Estimated by a model fitted to DFT

When the Fm-3m Rh(100)/Pnma La2TiO5(001) interface is calculated with ML-estimated r2SCAN+rVV10 (remark: this method failed a lab check: work of separation), the separation work is 1.68 J/m2.
When the P-6m2 LiPd(10-10)/R-3m NaRhO2(0001) interface is calculated with ML-estimated r2SCAN+rVV10 (remark: this method failed a lab check: work of separation), the separation work is 0.85 J/m2.
When C2/m CuAl(001) on F-43m CdS(100) is calculated with ML-estimated r2SCAN+rVV10 (remark: this method failed a lab check: work of separation), the separation work is 1.79 J/m2.
We ran ML-estimated r2SCAN+rVV10 on Pm-3m LaZn(100) on P-62m Pt2Ge(11-21) and found that its separation work is 3.4 J/m2.
We ran ML-estimated r2SCAN+rVV10 on the F-43m HfPdSn(110)/R-3m CuInO2(01-12) interface and found that its separation work is 2.31 J/m2.
When the P4132 Mo3Al2C(100)/P6222 TaGe2(10-10) interface is calculated with ML-estimated r2SCAN+rVV10, the separation work is 3.53 J/m2.
We ran ML-estimated r2SCAN+rVV10 on P-31c Ti6O(0001) on Pnma YF3(010) (remark: this method failed a lab check: work of separation) and found that its separation work is 1.05 J/m2.
We ran ML-estimated r2SCAN+rVV10 on the I-42m Cu2CdSnS4(001)/P4/nmm SnO(001) interface and found that its separation work is 0.57 J/m2.
When the R-3m Bi4Se3(0001)/P6/mmm VB2(10-11) interface is calculated with ML-estimated r2SCAN+rVV10, the separation work is 0.78 J/m2.
When the Pnma SrRuO3(010)/P-3m1 Ni2In3(10-10) interface is calculated with ML-estimated r2SCAN+rVV10, the separation work is 2.25 J/m2.
We ran ML-estimated r2SCAN+rVV10 on the R-3m B(11-20)/P-4m2 AlGaAs2(100) [zincblende (110)] interface and found that its separation work is 1.82 J/m2.
We ran ML-estimated r2SCAN+rVV10 on the Pnma GeS(100)/Fdd2 Sr3P4(010) interface and found that its separation work is 0.58 J/m2.
We ran ML-estimated r2SCAN+rVV10 on the Pm-3m HoTl(110)/P2/c Lu2WO6(101) interface (remark: this method failed a lab check: work of separation) and found that its separation work is 2.12 J/m2.
We ran ML-estimated r2SCAN+rVV10 on Cc Ga2Se3(010) on C2/m Gd3BiO3(001) and found that its separation work is 0.86 J/m2.
We ran ML-estimated r2SCAN+rVV10 on Fm-3m Co(100) on I4/mmm HfH2(112) and found that its separation work is 3.27 J/m2.
When Cmcm NiB(010) on Fd-3m Bi2Ru2O7(100) is calculated with ML-estimated r2SCAN+rVV10, the separation work is 1.2 J/m2.
When the P6/mmm NbB2(0001)/Pnma PdGe(111) interface is calculated with ML-estimated r2SCAN+rVV10, the separation work is 4.07 J/m2.
We ran ML-estimated r2SCAN+rVV10 on the P63/mmc Mg(10-11)/I-42d AgAlSe2(101) interface (remark: this method failed a lab check: work of separation) and found that its separation work is 1.17 J/m2.
We ran ML-estimated r2SCAN+rVV10 on the R-3m Tl2O(0001)/R-3m B6As(01-12) interface and found that its separation work is 0.78 J/m2.
We ran ML-estimated r2SCAN+rVV10 on the Pmmn CrSBr(001)/Pna21 CdP2(010) interface and found that its separation work is 0.25 J/m2.
When the F-43m BAs(110)/P-4m2 InGaAs2(100) [zincblende (110)] interface is calculated with ML-estimated r2SCAN+rVV10, the separation work is 1.19 J/m2.
We ran ML-estimated r2SCAN+rVV10 on the P-3m1 Ge2As2Te5(0001)/F-43m AlAs(111)A interface and found that its separation work is 0.49 J/m2.
We ran ML-estimated r2SCAN+rVV10 on I-42d CuGaS2(110) on P-4m2 InGaSb2(112) [zincblende (110)] and found that its separation work is 0.4 J/m2.
When the Pm-3m CoGa(110)/Aea2 Si2CN4(100) interface is calculated with ML-estimated r2SCAN+rVV10 (remark: this method failed a lab check: work of separation), the separation work is 1.19 J/m2.